Approximate values from a learned model for materials that may not exist (not calculations).

Ti3Fe6Co3CN2 in Pm-3m
functional: ML-DFT (PBEsol)
predicted Eg: 0.00 eV